Estimates for ideal, clean interfaces

[estimated r²SCAN+rVV10] tetragonal Hf₂Si(001) grown on cubic CrN(100) (remark: this method failed a lab check: work of separation): work of separation W_sep = 3.38 J m-2
[estimated r²SCAN+rVV10] I41md TaAs(103) on P-62m TaN(10-11): work of separation W_sep = 2.15 J m-2
[estimated r²SCAN+rVV10] hexagonal Hf(0001) grown on rhombohedral RbHoO₂(101̄4) (remark: this method failed a lab check: work of separation): work of separation W_sep = 1.64 J m-2
[estimated r²SCAN+rVV10] D8m W₅Si₃(100) grown on cubic Ca₃BiN(100) (remark: this method failed a lab check: work of separation): work of separation W_sep = 2.43 J m-2
[estimated r²SCAN+rVV10] cubic MgPd(100) grown on cubic LuPd(110): work of separation W_sep = 3.21 J m-2
[estimated r²SCAN+rVV10] P-3m1 ZrTe2(0001) on I41md NbP(001): work of separation W_sep = 1.96 J m-2
[estimated r²SCAN+rVV10] B35 CoSn(0001) grown on hexagonal La₁₀Si₈O₃(101̄0): work of separation W_sep = 2.93 J m-2
[estimated r²SCAN+rVV10] α-Ta(110) grown on tetragonal MnO₂(110) (remark: this method failed a lab check: work of separation): work of separation W_sep = 3.77 J m-2
[estimated r²SCAN+rVV10] orthorhombic BaAg₂(011) grown on cubic Ar(111) (remark: this method failed a lab check: work of separation): work of separation W_sep = 0.15 J m-2
[estimated r²SCAN+rVV10] tetragonal CrO₂(110) grown on orthorhombic VB(001): work of separation W_sep = 3.37 J m-2
[estimated r²SCAN+rVV10] cubic YPd₃(100) grown on cubic PbF₂(110) (remark: this method failed a lab check: work of separation): work of separation W_sep = 1.62 J m-2
[estimated r²SCAN+rVV10] L12 VRh₃(100) grown on L12 ScRh₃(100): work of separation W_sep = 6.56 J m-2